Machine-learning estimates, not calculations

When a defect pair of Ta at the Ti position and La at the Ti position (TaTi–LaTi) in tetragonal strontium titanium oxide is calculated with ML-HSE06, the association energy for La(Ti)^- + Ta(Ti)^+ -> (La(Ti)–Ta(Ti))^0 (isolated defects minus complex) is -0.1 eV.

We ran estimated HSE06 on Hf on Si's site next to S on O's site in α-quartz SiO2 in P3221 and found that its association energy for Hf(Si)^0 + S(O)^0 -> (Hf(Si)–S(O))^0 (isolated defects minus complex) is 0.08 eV.